Estimates, from a fitted model

# ML-estimated band gap [eV]; ML-estimated high-frequency dielectric constant; ML-estimated Young's modulus [GPa]; ML-estimated thermal conductivity [W/(m K)]
VSr3NaO6: 3.2 3.59 113 1.62
Ce1.08La1.92RbSiS7: 2.5 4.94 64 0.90
KCrTe2: 0.8 8.8 53 1.88
Zn0.85S0.62Ga0.15P0.38: 2.4 6.6 100 4.04
Sr5ZnO6: 4.6 3.57 135 2.28
Zn0.2Mg0.8WO4: 4.1 4.14 166 3.30
Ga1.99Fe0.01O3: 4.8 3.59 223 13.4
CuAl0.9Ga0.1Te2: 1.9 7.7 62 4.10
Ho0.1Lu0.9SbFe2O6: 1.9 4.36 189 3.08
YbGdTe0.24S2.76: 1.7 7.3 82 1.30
Nb0.2Te0.55Pb0.8Se0.35S0.1 (Fm-3m): 0.47 16.8 46.8 0.422
AlSiS3: 3.4 6.0 60 3.79
Nb2H15N6Br7: 2.6 3.53 21.4 1.30
TiSi3S8: 2.0 5.2 28.1 2.81
Ba0.5Zn0.26S0.74Se0.5: 2.2 5.4 51 0.95
Sn0.08Te0.17Pb0.92Se0.83: 0.15 26.6 65 1.03
InNdSeSO: 1.9 6.6 82 1.88
LaSe0.12O1.88: 3.8 3.87 144 2.64
KSc(SiO3)2: 6.6 2.83 143 4.60
AgTaAs2O8: 3.3 3.53 82 2.03
MgCd3S3.8Se0.2: 2.9 4.77 48.2 3.88
Ca0.1Ba0.9O: 4.2 3.82 96 1.28
ZnS0.973O0.027: 3.5 5.1 88 11.1
CrTl4O5: 1.5 6.2 35.6 1.68
C16H22P6F2O2Hf (P-1): 3.0 3.10 13.2 2.53
Li2CdSn2Se6: 1.9 6.2 35.4 1.48
BaZnSnSe4 (Ama2): 2.3 5.7 41.8 0.82
FeCsO2: 3.1 3.73 64 3.13
Al3Sc2Yb3O12: 4.2 3.50 237 4.70
AgCu3TiSe4: 1.3 8.2 62 0.84
In1.1Cu1.5Se1.5: 1.0 10.8 66 7.7
Ag2CuS2O8: 2.4 3.32 45.6 1.25